Machine-learning estimates, not calculations

| formula | method | remark | result |
|---|---|---|---|
| V3Sb(111) with an Ir(111) overlayer | ML-estimated r2SCAN+rVV10 | - | work of separation (WoS) 5.39 J m⁻² |
| Ni3S2(01-12) with a Pt(100) overlayer | ML-estimated r2SCAN+rVV10 | - | work of separation (WoS) 3.53 J m⁻² |
| Ta(111) with a TaNi3(010) overlayer | ML-estimated r2SCAN+rVV10 | - | work of separation (WoS) 5.76 J m⁻² |
| P-3m1 SiTe2(10-10) on I4/m Ti4O5(101) | ML-estimated r2SCAN+rVV10 | - | work of separation (WoS) 2.28 J m⁻² |
| Cs2PtC2(11-20) with a Ta2N(10-10) overlayer | ML-estimated r2SCAN+rVV10 | this method failed a lab check: work of separation | work of separation (WoS) 1.59 J m⁻² |
| Pm-3m NdZn(110) on P4/mbm Hf3Si2(110) | ML-estimated r2SCAN+rVV10 | - | work of separation (WoS) 3.04 J m⁻² |
| WSe2(0001) with a Nb5Se4(110) overlayer | ML-estimated r2SCAN+rVV10 | this method failed a lab check: work of separation | work of separation (WoS) 0.29 J m⁻² |
| I4/mmm Y2BiO2(001) on Fd-3m Fe3O4(100) | ML-estimated r2SCAN+rVV10 | - | work of separation (WoS) 2.92 J m⁻² |
| MgSe(100) with a PtGeSe(010) overlayer | ML-estimated r2SCAN+rVV10 | - | work of separation (WoS) 0.35 J m⁻² |
| LaRhO3(100) with a Bi2SiO5(110) overlayer | ML-estimated r2SCAN+rVV10 | - | work of separation (WoS) 1.49 J m⁻² |
| GeAsSe(001) with a LaTe(100) overlayer | ML-estimated r2SCAN+rVV10 | this method failed a lab check: work of separation | work of separation (WoS) 0.99 J m⁻² |
| Co2MnGe(100) with a ScPd3(111) overlayer | ML-estimated r2SCAN+rVV10 | - | work of separation (WoS) 3.86 J m⁻² |
| SrAl4O7(110) with a NiSi(001) overlayer | ML-estimated r2SCAN+rVV10 | this method failed a lab check: work of separation | work of separation (WoS) 1.85 J m⁻² |
| Ti(0001)–ε-TaN-structured TaN(10−11) interface | ML-estimated r2SCAN+rVV10 | this method has passed no lab check, and failed one on pairs that react | interfacial cleavage energy 4.74 J m⁻² |
| Cu6Sn5(100) with a Cu(100) overlayer | ML-estimated r2SCAN+rVV10 | - | work of separation (WoS) 2.53 J m⁻² |
| Si(110) with a MgTiO3(01-12) overlayer | ML-estimated r2SCAN+rVV10 | - | work of separation (WoS) 1.59 J m⁻² |
| FeRh(110) with an Au(100) overlayer | ML-estimated r2SCAN+rVV10 | - | work of separation (WoS) 3.45 J m⁻² |
| Ca(111) on MoC(10−11) (tungsten carbide structure) | ML-estimated r2SCAN+rVV10 | this method has passed no lab check, and failed one on pairs that react | interfacial cleavage energy 2.35 J m⁻² |
| cubic HfO2(110) with a SiC(110) (F-43m) overlayer | ML-estimated r2SCAN+rVV10 | - | work of separation (WoS) 2.35 J m⁻² |
| I4/mmm In(101) on F-43m InAs(111)A | ML-estimated r2SCAN+rVV10 | this method failed a lab check: work of separation | work of separation (WoS) 1.03 J m⁻² |
| HgCdO2(11-1) with a SiC(110) (F-43m) overlayer | ML-estimated r2SCAN+rVV10 | - | work of separation (WoS) 2.64 J m⁻² |
| Pm-3m PaIr3(111) on Pm-3m YPd3(100) | ML-estimated r2SCAN+rVV10 | - | work of separation (WoS) 3.71 J m⁻² |
| Er(10-10) with a ZrGe2(001) overlayer | ML-estimated r2SCAN+rVV10 | - | work of separation (WoS) 2.75 J m⁻² |
| SrF2(111) with a LaMg3(111) overlayer | ML-estimated r2SCAN+rVV10 | this method failed a lab check: work of separation | work of separation (WoS) 0.54 J m⁻² |